Machine-learning estimates, not calculations

Formula & Method & Remark & Ideal work of separation [J/m²] \\
\hline
orthorhombic RuB$_{2}$ (100)/tetragonal Sn (110) & ML-estimated r2SCAN+rVV10 & - & 2.07 \\
hexagonal Pd$_{2}$Si (0001)/TaN (10$\bar{1}$1) [P$\bar{6}$m2] & ML-estimated r2SCAN+rVV10 & - & 3.83 \\
rhombohedral Ni$_{3}$C (10$\bar{1}$4)/rock-salt LaBi (100) & ML-estimated r2SCAN+rVV10 & - & 2.18 \\
film of Mg (0001) on Ta-terminated Ta$_{2}$AlC (0001) (211 MAX type) & ML-estimated r2SCAN+rVV10 & this method has passed no lab check, and failed one on pairs that react & 3.15 \\
P6/mmm MgB2(10-11) on Pm-3m KHgF3(100) & ML-estimated r2SCAN+rVV10 & this method failed a lab check: work of separation & 3.46 \\
cubic SrF$_{2}$ (110)/tetragonal NaMgAs (101) & ML-estimated r2SCAN+rVV10 & - & 0.89 \\
Cmc21 MoP2(010) on Fm-3m TaN(100) & ML-estimated r2SCAN+rVV10 & - & 1.9 \\
cubic LaZn (100)/cubic RuAl (100) & ML-estimated r2SCAN+rVV10 & - & 4.45 \\